Read every value below as a machine-learned estimate of what the stated method would give, not as a calculation or measurement. Some random noise has been added.

Modelling interstitial Pd next to interstitial Ru in zinc-blende SiGe (F-43m, an ordered alloy) with estimated HSE06 hybrid DFT, one finds that the association energy (neutral defects, energy cost of separating the pair) is about 0.8 eV.
The neutral-interstitial binding energy that estimated HSE06 hybrid DFT assigns to the GeV complex in diamond cubic Si (Fd-3m) after capturing the N_i defect is about 4.30 eV.
The table lists the estimated HSE06 hybrid DFT attachment energy (one extra neutral interstitial joining a neutral cluster, positive if bound) for the complex formed when Co at an interstitial site joins the AsV cluster in Si as 3.99 eV.
Entry for the yttrium-platinum pair (YSi–PtSi) in zinc blende Si0.5Ge0.5 (F-43m, No. 216, ordered alloy structure): estimated HSE06 hybrid DFT binding energy (positive if they attract) (between neutral defects) = 1.22 eV.
In the case of diamond-cubic Ge (Fd-3m) containing the Fe_i defect attached to a vacancy decorated with two Si on adjacent substitutional sites, the sequential binding energy (energy with which the preformed neutral cluster holds one further neutral interstitial) from estimated HSE06 hybrid DFT is 4.0 eV.
Applied to Mn on Ge's site next to Te on Ge's site in diamond-cubic Ge (Fd-3m), estimated HSE06 hybrid DFT gives the association energy (positive means attraction) for neutral pair from neutral constituents as 2.2 eV.
Turning to the S–S complex ($\mathrm{S_{Ge}}$–$\mathrm{S_{Ge}}$) in germanium, the estimated HSE06 hybrid DFT association energy (neutral defects, energy released on pairing) amounts to 2.3 eV.
For reference, the estimated HSE06 hybrid DFT binding energy (positive if they attract) (between neutral defects) for a complex of Sn at the Ge position and Au at the Ge position in zinc-blende SiGe (long-range-ordered alloy) is 0.23 eV.
Evaluating the pairing energy (neutral defects, energy released on pairing) for a defect pair of zirconium at the silicon position and hafnium at the germanium position in zincblende Si$_{0.5}$Ge$_{0.5}$ (ordered arrangement of the alloy atoms) with estimated HSE06 hybrid DFT gives 2.1 eV.
In this work, the E_bind (positive = bound) for neutral defects for Cr on Si's site next to Mg on Si's site in diamond cubic Si (Fd-3m) at the estimated HSE06 hybrid DFT level is 1.39 eV.
Based on estimated HSE06 hybrid DFT, the binding energy of the complex for neutral defects (positive means attraction) for the complex formed by the Na interstitial and the Fe interstitial in zinc blende Si0.5Ge0.5 (chemically ordered alloy) is estimated at 1.0 eV.
For a Pd interstitial next to a S atom occupying a Si lattice site in zinc-blende Si0.5Ge0.5 (ordered alloy), the binding energy of the complex for neutral defects (energy cost of separating the pair) expected from estimated HSE06 hybrid DFT is 1.5 eV.
For the (Ni<sub>i</sub>–Cr<sub>i</sub>) defect complex in diamond-cubic Ge (Fd-3m, no. 227), the estimated HSE06 hybrid DFT pairing energy for neutral defects (isolated defects minus complex) is 0.8 eV.
